ML estimates for real and hypothetical materials

| formula | space group | functional | predicted band gap [eV] |
|---|---|---|---|
| Zr2WCo3 | R-3m | ML-r2SCAN | 0.00 |
| tetragonal Pd4Hg5Te | P-4m2 | ML-r2SCAN+rVV10 | 0.00 |
| orthorhombic MgPdAu | Imma | ML-r2SCAN | 0.00 |
| Fr2BaSiTe4 | P-421c | ML-r2SCAN+rVV10 | 1.55 |
| Mg2MnI6 | P-31m | ML-r2SCAN+U+rVV10 | 3.38 |
| W3Au2Si6 | Immm | ML-r2SCAN | 0.00 |
| tetragonal Zr3Al2B | I4/mmm | ML-r2SCAN+rVV10 | 0.00 |
| hexagonal Ca3Ag5F12 | P-62m | ML-r2SCAN | 0.00 |